CsYSiO4 in P21/m was studied in ML-r2SCAN, where its average electron effective mass equals 0.5 m₀.
C20H11ClN2O3 in P-1 was studied in ML-r²SCAN+rVV10, where its average electron effective mass equals 7 m₀.
Within ML-r²SCAN+U, Mn5CdO7 in P2_1/m, #11 is found to have an average electron effective mass of 1.2 m₀.
Zn2CuSrF8 in Cmmm, #65 was studied in ML-r²SCAN+U, where its average electron effective mass equals 27 m₀.
Within ML-r2SCAN, Ca4Al6O12S in C2/c is found to have an average electron effective mass of 0.5 m₀.
Within ML-r2SCAN, CdZn2F6 in C2/m is found to have an average electron effective mass of 0.5 m₀.
Al8CuZn3O16 in P-4m2, #115 was studied in ML-r²SCAN+U, where its average electron effective mass equals 7 m₀.
RhAl2BaO6 in P2_1/c, #14 was studied in ML-r2SCAN, where its average electron effective mass equals 16 m₀.
Within ML-r²SCAN+rVV10, WIn2N4 in Fd-3m, #227 is found to have an average electron effective mass of 0.7 m₀.
Within ML-r2SCAN, ZnP2O6 in C2/m, #12 is found to have an average electron effective mass of 0.5 m₀.
Al5AcCa6N10 in Cc, #9 was studied in ML-r2SCAN, where its average electron effective mass equals 0.5 m₀.
Within ML-r2SCAN, Zr3Ba4Se10 in I4/mmm, #139 is found to have an average electron effective mass of 0.25 m₀.
Within ML-r2SCAN, Ag2VTaSb2O10 in P-1, #2 is found to have an average electron effective mass of 0.6 m₀.
Within ML-r2SCAN, BiCdSbS4 in P4/mmm, #123 is found to have an average electron effective mass of 0.23 m₀.
Au5Sc2F21 in R-3m, #166 was studied in ML-r2SCAN, where its average electron effective mass equals 3 m₀.
Within ML-r2SCAN, CuLuHSe2O8 in C2/c, #15 is found to have an average electron effective mass of 24 m₀.
ZnBaAsH in P4/nmm, #129 was studied in ML-r²SCAN+rVV10, where its average electron effective mass equals 0.23 m₀.
Ba4Sb2S in C2/m, #12 was studied in ML-r²SCAN+rVV10, where its average electron effective mass equals 0.5 m₀.
Within ML-r²SCAN+rVV10, Sb4Br16Fe3N4Se4 in P2_1/m, #11 is found to have an average electron effective mass of 7 m₀.
CsSrCl3 in Cccm was studied in ML-r²SCAN+rVV10, where its average electron effective mass equals 0.5 m₀.
Within ML-r²SCAN+rVV10, InPu2LiCs4Br12 in P-1, #2 is found to have an average electron effective mass of 27 m₀.
Within ML-r²SCAN+rVV10, Ag3NaBr4 in I-42m, #121 is found to have an average electron effective mass of 0.3 m₀.
K11BeFe3SnSe13 in I-4 was studied in ML-r²SCAN+rVV10, where its average electron effective mass equals 14 m₀.
Within ML-r²SCAN+rVV10, C4H10ClF2N in P2_1/c, #14 is found to have an average electron effective mass of 1.4 m₀.